ML-r²SCAN predicts that IrMnSe₄ [No. 14] has a plasma frequency of 1.09 eV.